Estimated by a model fitted to DFT

| Compound | Symmetry | System | Theory | Result |
|---|---|---|---|---|
| wurtzite GaN | - | Ge atom occupying a Ga site next to substitutional K on the Ga sublattice | ML-HSE06 | binding energy (Fermi level at the conduction band's bottom) 1.02 eV |
| Al2O3 | C2/m | interstitial Sn diffusion, θ-phase, charge +2 | estimated r2SCAN | migration barrier 1.12 eV |